Read every value below as a machine-learned estimate of what the stated method would give, not as a calculation or measurement. Some random noise has been added.

System: the 1NN complex of one S atom in place of a host O atom with one Fe atom in place of a host Mg atom in MgO (Fm-3m); functional: surrogate HSE06; binding energy (separated minus paired, all defects neutral): about 0.5 eV.
Note that the surrogate HSE06 binding energy (energy released when two neutral defects form a neutral pair) for the Ti interstitial and the Bi_Sc substitutional defect on neighbouring sites in bixbyite Sc2O3 is 1.39 eV.
The surrogate HSE06 number for the pairing energy (isolated neutral defects minus neutral pair, positive if bound) of interstitial C adjacent to H at a site normally held by Ge in germanium is 3.5 eV.
System: the vacancy-centred SeMg2V cluster in silicon; functional: surrogate HSE06; total binding energy (fully separated minus clustered, neutral charge states throughout): about 6.5 eV.
Result for a complex of one Mn atom in place of a host Ge atom and one C atom in an interstitial position at nearest-neighbour separation in germanium, surrogate HSE06 level, pair dissociation energy (energy needed to split the neutral pair into isolated neutral defects): 2.7 eV.
Surrogate HSE06 pair dissociation energy (energy needed to split the neutral pair into isolated neutral defects) for the 1NN complex of the Ti interstitial with substitutional Br on the O site in hafnon, HfSiO4: -0.83 eV.
